Surrogate-model predictions

* bixbyite Y2O3, substitutional Mn on the Y site adjacent to substitutional F on the O site: ML-predicted HSE06 energy gain upon F_O(+1) + Mn_Y(+2) → F_O–Mn_Y(+3) -0.32 eV
* germanium, S-on-Ge substitution and an extra Fe atom between lattice sites on neighbouring sites: ML-estimated HSE06 pair binding energy at total charge +1 0.91 eV
* diamond cubic Si (Fd-3m), Sb on Si's site next to interstitial vanadium (V, which isn't a vacancy): ML-predicted HSE06 binding energy (positive if they attract) (Sb_Si(+1) + vanadium_i(0) → Sb_Si–vanadium_i(+1)) 0.15 eV
* 2H-MoS2, complex of a single N atom replacing S and a single Al atom replacing Mo at nearest-neighbour separation: ML-HSE06 binding energy for all-neutral constituents 0.43 eV